Machine-learning estimates, not calculations

Within ML-r2SCAN+rVV10, the Ag(001)/V-terminated V₃Si(111) interface (remark: this method has passed no lab check, and failed one on pairs that react) is found to have a work of separation of 2.66 J/m². Within ML-r2SCAN+rVV10, Ag(111) on a HfSiS(001) substrate is found to have a work of separation of 0.83 J/m². Within ML-r2SCAN+rVV10, Ag(111) on a ZrS₂(0001) substrate (remark: this method failed a lab check: work of separation) is found to have a work of separation of 0.76 J/m². Within ML-r2SCAN+rVV10, I4/mmm HfH2(101) on R-3m RbLaO2(0001) (remark: this method failed a lab check: work of separation) is found to have a work of separation of 0.22 J/m². PtGe₂(110) on a Mg(10-10) substrate was studied in ML-r2SCAN+rVV10, where its work of separation equals 1.56 J/m². Within ML-r2SCAN+rVV10, GdSb(100) on a HfB₂(0001) substrate is found to have a work of separation of 2.93 J/m². Al(111) on a Tc(0001) substrate was studied in ML-r2SCAN+rVV10, where its work of separation equals 4.72 J/m². Na(100) on a TiSi₂(010) [Fddd] substrate was studied in ML-r2SCAN+rVV10, where its work of separation equals 1.24 J/m². Within ML-r2SCAN+rVV10, I41md NbAs(103) on Pbam Ti9Se2(100) is found to have a work of separation of 3.8 J/m². InSe(0001) [P6₃/mmc] on a RbDyO₂(0001) substrate was studied in ML-r2SCAN+rVV10, where its work of separation equals 0.26 J/m². Co₂AlSi₂(0001) on a K(111) substrate was studied in ML-r2SCAN+rVV10, where its work of separation equals 1.14 J/m². NbGa₃(112) on a TlAgTe(100) substrate was studied in ML-r2SCAN+rVV10 (remark: this method failed a lab check: work of separation), where its work of separation equals 0.92 J/m². Within ML-r2SCAN+rVV10, fcc Co(110) on a V₂MoO₈(010) substrate (remark: this method failed a lab check: work of separation) is found to have a work of separation of 2.36 J/m². Within ML-r2SCAN+rVV10, RbLuSe₂(11-20) on a KHoS₂(0001) substrate is found to have a work of separation of 0.42 J/m². Within ML-r2SCAN+rVV10, TiIr₃(111) on a Mg(0001) substrate is found to have a work of separation of 3.19 J/m². NbGe₂(0001) on a Cu₂CdSiTe₄(001) substrate was studied in ML-r2SCAN+rVV10 (remark: this method failed a lab check: work of separation), where its work of separation equals 1.24 J/m².